# Estimates from a network trained on simulations (not simulated directly)

| Compound | Symmetry | System | Functional | Remark | Result |
|---|---|---|---|---|---|
| glassy Al<sub>16</sub>B<sub>13</sub>Co<sub>55</sub>Si<sub>16</sub> | - | - | ML-r²SCAN | a learned potential made the glass | energy of formation -0.18 eV per atom |
| hexagonal BrLi<sub>3</sub>O | P6<sub>3</sub>/mmc | - | ML-HSE06 | - | ε<sub>∞</sub> 2.98 |
| GaAs0.5625Sb0.4375/ZnS0.4375Te0.5625 on GaAs(001) | - | - | ML-HSE06+SOC | this method failed a lab check | conduction band step from GaAs<sub>0.5625</sub>Sb<sub>0.4375</sub> to ZnS<sub>0.4375</sub>Te<sub>0.5625</sub> 0.30 eV |
| Pb2ZnO2Br2 | C2/m | (110) surface, from the bulk band edges | ML-r2SCAN+rVV10 | - | IP 6.17 eV |
| Sb26Au13S6 | Cmme | - | ML-r2SCAN+rVV10 | - | K<sub>0</sub> 65 GPa |
| W<sub>0.44</sub>Sn<sub>0.37</sub>Hf<sub>0.15</sub>In<sub>0.04</sub>O<sub>2.42</sub> glass | - | - | ML-r²SCAN | a learned potential made the glass | static relative permittivity 12.4 |
| As<sub>21</sub>Ge<sub>12</sub>Si<sub>18</sub>Te<sub>49</sub> glass | - | - | an ML model of a learned potential | - | specific mass 4.70 g cm⁻³ |
| monoclinic Ag<sub>3</sub>S<sub>6</sub>Sc<sub>7</sub>Te<sub>6</sub> | C2/m | - | ML-r2SCAN+rVV10 | - | formation energy from the elements -1.47 eV per atom |
| triclinic B<sub>4</sub>K<sub>2</sub>O<sub>7</sub> | P-1 | (001) slab | ML-r2SCAN+rVV10 | - | IP 5.59 eV |
| tetragonal NiPt<sub>4</sub>Zn<sub>3</sub> | I4/mmm | - | ML-r²SCAN | - | K<sub>0</sub> 206 GPa |
| hexagonal CeNiP | P6<sub>3</sub>/mmc | (30-31) slab | ML-r²SCAN | - | surface energy per unit area 1.32 J/m2 |
| monoclinic C<sub>3</sub>Cr<sub>4</sub>Ge<sub>3</sub>Hf<sub>2</sub> | C2/c | C interstitial migration, path: the easiest | ML-r2SCAN on a learned potential's paths | - | E<sub>m</sub> 1.13 eV |
| tetragonal Ag<sub>5</sub>MgO | P4/mmm | - | ML-r²SCAN | - | Drude plasma energy ħΩ_p 5.61 eV |
| Cs2ZnCl2F2 | Cmce | - | ML-r2SCAN+rVV10 | - | formation energy from the elements -2.46 eV per atom |
| Bi<sub>47</sub>S<sub>14</sub>Se<sub>39</sub> glass | - | - | ML-r2SCAN with HSE06's shift | a learned potential made the glass; this method failed a lab check | estimated optical band gap E<sub>g</sub> from the Tauc plot 1.21 eV |
| junction between La<sub>0.5</sub>Y<sub>0.5</sub>Al<sub>0.75</sub>Sc<sub>0.25</sub>O<sub>3</sub> and BaSn<sub>0.5</sub>Ge<sub>0.5</sub>O<sub>3</sub>, (001) orientation, at the in-plane lattice constant of SrZr<sub>0.25</sub>Hf<sub>0.75</sub>O<sub>3</sub> | - | - | an ML model of a dielectric-dependent hybrid+SOC | this method failed a lab check | valence band step from BaSn<sub>0.5</sub>Ge<sub>0.5</sub>O<sub>3</sub> to La<sub>0.5</sub>Y<sub>0.5</sub>Al<sub>0.75</sub>Sc<sub>0.25</sub>O<sub>3</sub> 0.10 eV |
| triclinic BiHf<sub>8</sub>O<sub>32</sub>Zr<sub>7</sub> | P1 | Mn at the Hf position | ML-r2SCAN with HSE06 band edges | further charges may be stable | (-1/0) charge transition level above the VBM 1.39 eV |
| Si<sub>0.47</sub>La<sub>0.31</sub>Al<sub>0.22</sub>O<sub>1.735</sub> glass | - | - | ML-r2SCAN with HSE06's shift | a learned potential made the glass; this method failed a lab check | estimated optical band gap E<sub>g</sub> from the Tauc plot 6.46 eV |
| PdPb2 on GaN(10-10) | - | - | ML-r²SCAN | - | specific interfacial energy 1.57 J/m2 |
| single-layer InSe supported on TiSe<sub>2</sub> | - | - | ML-r2SCAN+rVV10 | - | ideal work of separation (unrelaxed) 0.24 J/m2 |
| Ge (111) with a LaNi<sub>3</sub> overlayer | - | - | ML-r2SCAN with HSE06 band edges | this method failed a lab check | electron Schottky barrier 0.46 eV |
| junction between NaNbO<sub>3</sub> and SrSnO<sub>3</sub>, (001) orientation, at the in-plane lattice constant of BaSn<sub>0.25</sub>Ti<sub>0.75</sub>O<sub>3</sub> | - | - | an ML model of a dielectric-dependent hybrid+SOC | this method failed a lab check | conduction band step from NaNbO<sub>3</sub> to SrSnO<sub>3</sub> 0.50 eV |
| monoclinic Ac<sub>2</sub>MnNiO<sub>6</sub> | C2/m | (10-1) slab, from the bulk band edges | ML-HSE06 | - | IP 6.01 eV |
| monoclinic F<sub>15</sub>Fe<sub>3</sub>MgPt | C2/m | - | ML-r2SCAN+U | without LO-TO splitting | highest phonon wavenumber at q = 0 (without LO–TO splitting) 666 1/cm |